Machine-learning estimates, not calculations

{"compound": "NbSe3 (001) deposited on Co2FeAl (110)", "method": "ML-r2SCAN+rVV10", "work per unit area to separate the interface into two free surfaces [J m-2]": 1.81}
{"compound": "TaN (10-10) (P-62m) deposited on TaNi3 (001)", "method": "ML-r2SCAN+rVV10", "work per unit area to separate the interface into two free surfaces [J m-2]": 4.28}